ML estimates for materials that may not exist (not first-principles results)

## ordered Hf₀.₅Ti₀.₅Si (Amm2)
ML-DFT (r2SCAN) results
reflectance (550 nm): 48.0 %

## CuHg₂InSe₄ (P4̄m2)
ML-r²SCAN+rVV10 results
reflectance (550 nm): 29.6 %

## Cu₂InS₃ (Cmc2₁)
ML-DFT (r2SCAN) results
reflectance (550 nm): 15.6 %

## Ca₅ZrLi₄ (P4/mmm)
ML-DFT (r2SCAN) results
reflectance (550 nm): 67.8 %

## Li3ZnSnHg2 (R3m)
ML-r²SCAN+rVV10 results
reflectance (550 nm): 47.7 %

## LiY₂Ge₂PdPt (Pmmn)
ML-DFT (r2SCAN) results
reflectance (550 nm): 44.0 %

## Pd₈GaMo₂ (C2/m)
ML-DFT (r2SCAN) results
reflectance (550 nm): 64.3 %

## ScTi₄ZnGa₂ (P4/mmm)
ML-DFT (r2SCAN) results
reflectance (550 nm): 53.0 %

## MnCoRhSi (F4̄3m)
ML-DFT (r2SCAN) results
reflectance (550 nm): 45.5 %

## Mg₂CuGe₅ (Pbam)
ML-DFT (r2SCAN) results
reflectance (550 nm): 77.8 %

## K₂Ba₃Zr₂Cu₂Te₃Se₄ (Cmcm)
ML-r²SCAN+rVV10 results
reflectance (550 nm): 27.7 %

## CaYIn₆Pt₂ (Pnma)
ML-DFT (r2SCAN) results
reflectance (550 nm): 61.1 %

## Pd₆AgLa₅ (P2/m)
ML-DFT (r2SCAN) results
reflectance (550 nm): 44.5 %

## SrNi6Ga4 (R3m)
ML-DFT (r2SCAN) results
reflectance (550 nm): 54.8 %

## La₈Y₁₂Te₅As₁₀P₅ (I4̄m2)
ML-r²SCAN+rVV10 results
reflectance (550 nm): 33.7 %

## Zr₆MnZn₉Ni₁₂Os₃ (R3̄m)
ML-DFT (r2SCAN) results
reflectance (550 nm): 56.0 %

## CaTi₃V₄IrO₉ (Cm)
ML-DFT (r2SCAN) results
reflectance (550 nm): 36.0 %

## Fe4CoIrSi2 (P-4m2)
ML-DFT (r2SCAN) results
reflectance (550 nm): 57.9 %

## La₂Zr₉Tl₁₀Cu₂ (P4/mmm)
ML-DFT (r2SCAN) results
reflectance (550 nm): 53.7 %

## Li2Ti2VN5 (P-3m1)
ML-DFT (r2SCAN) results
reflectance (550 nm): 39.4 %

## Hf₂Al₂FeHgW₂ (Fm3̄m)
ML-DFT (r2SCAN) results
reflectance (550 nm): 50.1 %

## YPd4Se2 (P42/mnm)
ML-DFT (r2SCAN) results
reflectance (550 nm): 50.4 %

## V6MoCr5 (Cmmm)
ML-DFT (r2SCAN) results
reflectance (550 nm): 57.4 %

## V₂HfAl (P4/mmm)
ML-DFT (r2SCAN) results
reflectance (550 nm): 53.6 %